Machine-learning estimates, not calculations

Within estimated r2SCAN+rVV10, I4/mcm Mo5Si3(110) on Fm-3m RbH(110) (remark: this method failed a lab check: work of separation) is found to have a work of separation of 1.2 J/m².
the fcc copper (111)/rock-salt indium monotelluride (100) interface was studied in estimated r2SCAN+rVV10, where its work of separation equals 1.5 J/m².
the C40 tantalum digermanide (0001)/L12 CuAu3 (111) interface was studied in estimated r2SCAN+rVV10, where its work of separation equals 2.6 J/m².
Within estimated r2SCAN+rVV10, C2/m Al2O3(100) on Fdd2 Sr3As4(110) is found to have a work of separation of 0.5 J/m².
Within estimated r2SCAN+rVV10, the rock-salt terbium arsenide (100)/tetragonal CZTSe (100) interface (remark: this method failed a lab check: work of separation) is found to have a work of separation of 0.8 J/m².
the fluorite-type nickel disilicide (110)/antifluorite dirhodium phosphide (110) interface was studied in estimated r2SCAN+rVV10, where its work of separation equals 3.5 J/m².
the bcc chromium (110)/orthorhombic silver sulfate (011) interface was studied in estimated r2SCAN+rVV10 (remark: this method failed a lab check: work of separation), where its work of separation equals 2 J/m².
Within estimated r2SCAN+rVV10, the hexagonal SrAg5 (11-21)/hexagonal Nb3S4 (10-10) interface is found to have a work of separation of 1.4 J/m².
the cubic HfW2 (110)/fluorite-type nickel disilicide (110) interface was studied in estimated r2SCAN+rVV10, where its work of separation equals 4.3 J/m².
Within estimated r2SCAN+rVV10, the hexagonal technetium (0001)/monoclinic zinc metasilicate (110) interface (remark: this method failed a lab check: work of separation) is found to have a work of separation of 1.8 J/m².
Pm-3m YZn(100) on P6222 NbGe2(0001) was studied in estimated r2SCAN+rVV10, where its work of separation equals 3 J/m².
Within estimated r2SCAN+rVV10, the orthorhombic BaAg2 (011)/chalcopyrite silver aluminum telluride (110) interface (remark: this method failed a lab check: work of separation) is found to have a work of separation of 0.9 J/m².
P6/mmm YB2(10-10) on I4/mmm Bi2O2Se(101) was studied in estimated r2SCAN+rVV10 (remark: this method failed a lab check: work of separation), where its work of separation equals 2.2 J/m².
the cubic calcium (110)/cubic Pd3Sn (111) interface was studied in estimated r2SCAN+rVV10, where its work of separation equals 2.2 J/m².
Within estimated r2SCAN+rVV10, Cmcm HfGe2(021) on Fm-3m ThN(100) is found to have a work of separation of 2 J/m².
the tetragonal tin dioxide (100)/silica (001) [I-42d] interface was studied in estimated r2SCAN+rVV10, where its work of separation equals 1.5 J/m².